Neural-network predictions for real and hypothetical materials (not first-principles results):

In₃Al₂B₃As₈ (space group Pm3̄m), Sn atom occupying an In lattice site (SnIn), at the allowed chemical potentials that minimize its formation energy by ML-r²SCAN with HSE06 band edges (remark: further charges may be stable) => formation energy with Fermi level in mid gap 0.3 eV
orthorhombic SiS₂ (110) on a cubic Ir₃Ge₇ (110) substrate by ML-r²SCAN+rVV10 (remark: this method failed a lab check) => work of separation 0.3 J/m²
amorphous Si17Sb12S71 by an ML model of a learned potential => density 2.4 g/cm³
InCuNd (space group P4/nmm) by ML-r2SCAN meta-GGA => formation energy -0.4 eV per atom
amorphous B2O3–Al2O3–Na2O (47 mol% B2O3, 31 mol% Al2O3, 22 mol% Na2O) by ML-r²SCAN with HSE06's shift (remark: a learned potential made the glass; this method failed a lab check) => estimated Tauc gap 6.6 eV
orthorhombic MgB₄ (001)/rhombohedral RbSmO₂ (101̄4) heterointerface by ML-r²SCAN+rVV10 with HSE06 band edges (remark: 4f levels left out) => valence offset (film less substrate) 3.4 eV
NiTiF₆ (space group R3̄) by ML-r2SCAN meta-GGA => bulk modulus 25 GPa
W₆Ta₅Ti (space group Immm), one tungsten and one tantalum atom with their lattice sites swapped, charge: 0 by ML-r2SCAN meta-GGA => energy to exchange two nearby atoms -0.1 eV
W₄PI₁₁ (space group P1) by ML-r²SCAN+U+rVV10 => electron effective mass 4 electron masses
CuIrRhNb (space group F4̄3m) by ML-r2SCAN meta-GGA => bulk modulus 255 GPa
cubic In₂O₃ (110) with an orthorhombic Cu₃Sn (100) overlayer by ML-r²SCAN+rVV10 with HSE06 band edges (remark: this method failed a lab check) => electron barrier -0.2 eV
(1 5 0)-oriented W₄Fe₅B₂ surface (space group Cmmm) by ML-r2SCAN meta-GGA => surface energy 3.1 J/m²